Task: estimate the ML-r2SCAN result for amorphous hafnium tantalum oxide (Ta/(Hf+Ta) = 0.23) (remark: a learned potential made the glass).
Answer: static k value 19.3

Task: estimate the ML-r2SCAN result for Zr2Si2NiAg6Pt in P1, #1.
Answer: predicted VBM–CBM gap 0.00 eV

Q: What does ML-r²SCAN on a learned potential's paths give for Ir migration by the vacancy mechanism in Ir in Fm-3m (path: the easiest)?
A: The Em is 2.64 eV.

Q: What does ML-r²SCAN with HSE06 band edges give for PdSn3 on InGaAs2(110) (remark: this method failed a lab check)?
A: The electron barrier height is 0.07 eV.

Q: What does ML-HSE06 give for NaCrTiO4 in Pmc21?
A: The predicted VBM–CBM gap is 3.28 eV.

Q: What does ML-r²SCAN with HSE06's shift give for amorphous AlBTiSiOx (Al:B:Ti:Si = 32:26:24:18) (remark: a learned potential made the glass; this method failed a lab check)?
A: The predicted Tauc gap is 4.47 eV.

Task: estimate the ML-r²SCAN+rVV10 result for amorphous NbLaOx (Nb:La = 52:48) (remark: a learned potential made the glass).
Answer: density (d) 5.48 g cm⁻³

Q: What does ML-r²SCAN+rVV10 give for a cubic InAs (110)/cubic RbBr (110) junction, coincidence cell 3 (remark: this method failed a lab check)?
A: The work of interfacial separation is 0.34 J m-2.